Q: What does ML-r²SCAN give for Y11Ta4TcO28 (space group P1)?
A: The G is 76 GPa.

Task: estimate the ML-r²SCAN result for Ta2VMn3 (space group P63/mmc).
Answer: Drude plasma frequency 2.21 eV

Task: estimate the ML-r²SCAN result for TiAl2InGaO8 (space group C2/m).
Answer: E_f -2.78 eV per atom

Q: What does ML-r²SCAN give for Hf3MgN (space group Cmcm)?
A: The room-temperature resistivity is 39.7 micro-ohm cm.